Crystal & Symmetry & Method & Remark & Result \\
\hline
tetragonal lead indium aluminum sulfide PbInAlS$_4$ & I-4 & ML-r2SCAN, with HSE06's ε∞ & - & static ε$_r$ 24.9 \\
Si$_{0.63}$Sc$_{0.37}$O$_x$N$_y$ glass (N/(N+O) = 0.35) & - & ML-r²SCAN & a learned potential made the glass & formation energy per atom (ΔE$_f$) -2.47 eV/atom \\